Machine-learning estimates for known or invented materials.

Calculations on Ti2WO in P4/nmm, no. 129 with ML-r2SCAN yield a daylight transmission at 10 nm thickness of 21 %.
With ML-r²SCAN+rVV10, we obtain for Ba2SrCaSe4 in P2/m (at 300 K) a cutoff frequency for 50% of the phonon heat transport of 47 cm⁻¹.
With ML-r2SCAN, we obtain for Sc4P2Se in R-3m, no. 166 a dip position in the reflection spectrum of 553 nm.
Calculations on ScRh3Y2 in Cmmm with ML-r2SCAN (remark: probably metallic, and in good metals electrons carry most of the heat) yield a minimum phonon thermal conductivity of 0.73 W/m-K.